ML-r2SCAN gives intermetallic BaPtSn2Ir [No. 107] an interband contribution to ε2 at 0.75 eV of 37.